Predictions of a model fitted to DFT for real and hypothetical materials (not simulated directly).

| Crystal | Theory | Remark | Predicted E$_{gap}$ (incl. tail states) [eV] |
|---|---|---|---|
| SiScTaON glass (21.4 at.% Si, 14.8 at.% Sc, 2.7 at.% Ta, 39.7 at.% O and 21.4 at.% N) | ML-HSE | a learned potential made the glass | 4.03 |